# Output of a DFT surrogate for real and hypothetical materials

1. monoclinic FeTiSc7As4 in Cm, monoclinic, Fe–Ti antisite pair, charge: 0: ML-r2SCAN energy to exchange two nearby atoms 1.07 eV
2. monoclinic LuPdLa2O6 in P21/c, monoclinic, Lu–Pd antisite pair, charge: 0: ML-r2SCAN energy to exchange two nearby atoms 0.39 eV
3. cubic Ir4Cu3CaO12 in Im-3, cubic, Cu–Ir antisite pair, charge: 0: ML-r2SCAN energy to exchange two nearby atoms 1.06 eV
4. cubic IrCaSi in P213, cubic, Ir–Si antisite pair, charge: 0: ML-r2SCAN energy to exchange two nearby atoms 2.37 eV
5. cubic Zn3Zr3N in Fd-3m, cubic, Zr–Zn antisite pair, charge: 0: ML-r2SCAN energy to exchange two nearby atoms 3.23 eV
6. tetragonal ZnSrCa2S4 in I-42m, tetragonal, Ca–Zn antisite pair, charge: 0: ML-r2SCAN energy to exchange two nearby atoms 1.34 eV
7. GeSiO3 in P21/c, Ge and Si on each other's sites, charge: 0: ML-r2SCAN+rVV10 energy to exchange two nearby atoms 2.63 eV
8. cubic Cu2Ti4O in Fd-3m, cubic, Cu–Ti antisite pair, charge: 0: ML-r2SCAN energy to exchange two nearby atoms 1.38 eV
9. orthorhombic Zn2GeS2 in Imm2, orthorhombic, Ge–Zn antisite pair, charge: 0: ML-r2SCAN energy to exchange two nearby atoms 1.49 eV
10. Cd3Sc2Cr2As2O5 in I4/mmm, Cr and Sc on each other's sites, charge: 0: ML-r2SCAN energy to exchange two nearby atoms 2.01 eV
11. tetragonal Al2GaY5 in I4/mcm, tetragonal, Ga–Al antisite pair, charge: 0: ML-r2SCAN energy to exchange two nearby atoms 0.20 eV
12. monoclinic In2S5 in C2/m, monoclinic, In–S antisite pair, charge: 0: ML-r2SCAN+rVV10 energy to exchange two nearby atoms 2.36 eV
13. hexagonal AlInO3 in P63/mmc, hexagonal, Al–In antisite pair, charge: 0: ML-r2SCAN energy to exchange two nearby atoms 1.17 eV
14. monoclinic Lu7LaO12 in C2/c, monoclinic, La–Lu antisite pair, charge: 0: ML-r2SCAN energy to exchange two nearby atoms 0.10 eV
15. orthorhombic PdSn3InZn3Eu4 in Pmm2, orthorhombic, Pd–Eu antisite pair, charge: 0: ML-r2SCAN energy to exchange two nearby atoms 2.21 eV
16. trigonal In2BiAsS2 in P3m1, trigonal, As–S antisite pair, charge: 0: ML-r2SCAN+rVV10 energy to exchange two nearby atoms 0.11 eV
17. orthorhombic C2H7N3O3 in Pna21, orthorhombic, C–H antisite pair, charge: 0: ML-r2SCAN energy to exchange two nearby atoms 1.26 eV
18. hexagonal ZrHfSbAs in P-6m2, hexagonal, As–Zr antisite pair, charge: 0: ML-r2SCAN+rVV10 energy to exchange two nearby atoms 6.05 eV
19. cubic Al20Ti2Y in Fd-3m, cubic, Al–Ti antisite pair, charge: 0: ML-r2SCAN energy to exchange two nearby atoms 1.90 eV
20. monoclinic Al3CuPt in P21/m, monoclinic, Pt–Cu antisite pair, charge: 0: ML-r2SCAN energy to exchange two nearby atoms 0.37 eV
21. Zn4HgS5 in I-4m2, Hg and Zn on each other's sites, charge: 0: ML-r2SCAN energy to exchange two nearby atoms -0.04 eV
22. hexagonal Be2CuCa2As3 in P63/mmc, hexagonal, Cu–Be antisite pair, charge: 0: ML-r2SCAN energy to exchange two nearby atoms 0.30 eV
23. tetragonal Pt2EuSi2 in I4/mmm, tetragonal, Eu–Pt antisite pair, charge: 0: ML-r2SCAN energy to exchange two nearby atoms 4.59 eV
24. rhombohedral VAl3O7 in R3m, rhombohedral, Al–O antisite pair, charge: 0: ML-r2SCAN energy to exchange two nearby atoms 10.36 eV
25. rhombohedral ZnRu2La4 in R-3m, rhombohedral, La–Ru antisite pair, charge: 0: ML-r2SCAN energy to exchange two nearby atoms 2.84 eV
26. ScP8 in I4/mmm, P and Sc on each other's sites, charge: 0: ML-r2SCAN energy to exchange two nearby atoms 2.31 eV
27. TiSn7O16 in Immm, Sn and Ti on each other's sites, charge: 0: ML-r2SCAN energy to exchange two nearby atoms -0.12 eV
28. cubic Ni8N in Fm-3m, cubic, N–Ni antisite pair, charge: 0: ML-r2SCAN energy to exchange two nearby atoms 4.28 eV
29. orthorhombic Bi2In2Sc5 in Cmce, orthorhombic, In–Sc antisite pair, charge: 0: ML-r2SCAN energy to exchange two nearby atoms 2.03 eV
30. Cu6SnMoS8 in F-43m, Cu and Sn on each other's sites, charge: 0: ML-r2SCAN energy to exchange two nearby atoms 2.14 eV
31. hexagonal MnNd4OTe6 in P63mc, hexagonal, Nd–Mn antisite pair, charge: 0: ML-r2SCAN energy to exchange two nearby atoms 1.86 eV
32. cubic FeNi7O8 in Fm-3m, cubic, Ni–Fe antisite pair, charge: 0: ML-r2SCAN+U energy to exchange two nearby atoms 0.20 eV